- a-Si<sub>0.58</sub>P<sub>0.27</sub>Ti<sub>0.15</sub>O<sub>2.135</sub>: ML-r2SCAN with HSE06's shift (remark: a learned potential made the glass; this method failed a lab check) estimated Tauc gap 4.60 eV
- NiSb<sub>2</sub> on GaN(0001): ML-r2SCAN γ<sub>int</sub> 1.57 J/m2
- Rb<sub>3</sub>HgBr<sub>6</sub> (R-3, no. 148): ML-r2SCAN formation enthalpy -1.33 eV per atom
- CsMgP (P63/mmc): ML-r2SCAN bulk elastic modulus 30.7 GPa